These calculated values have been blurred a little, so none is exact

Q: What does approximate HSE06 give for Mg on Zn's site next to N on O's site in wurtzite ZnO?
A: The pair binding energy (Mg_Zn(0) + N_O(-1) → Mg_Zn–N_O(-1)) is -0.36 eV.